Estimated by a model fitted to DFT

Within ML-r²SCAN+rVV10, P6/mmm YSi2(10-11) on I41/a CaWO4(001) (remark: this method failed a lab check: work of separation) is found to have an ideal work of separation of 0.5 J m⁻².
a BiNbO₄ (100) (Pnna)/CaCO₃ (101̄1) (R3̄c) junction was studied in ML-r²SCAN+rVV10, where its ideal work of separation equals 0.9 J m⁻².